Estimates for ideal, clean interfaces

Mo(110) on RuB2(210) (ruthenium diboride structure)
functional: surrogate r²SCAN+rVV10
remark: this method has passed no lab check, and failed one on pairs that react
ideal work of separation (W$_{sep}$): 4.55 J/m^2

Ta$_{2}$C(0001) on top of ilmenite-type CaSnO$_{3}$(01$\bar{1}$2)
functional: surrogate r²SCAN+rVV10
remark: this method failed a lab check: work of separation
separation work: 2.8 J/m^2

TaAs$_{2}$(10$\bar{1}$) on top of Pt$_{2}$Ge(10$\bar{1}$0)
functional: surrogate r²SCAN+rVV10
separation work: 2.03 J/m^2

cubic LaAlO$_{3}$(110) on top of GdGaO$_{3}$(100)
functional: surrogate r²SCAN+rVV10
separation work: 3.4 J/m^2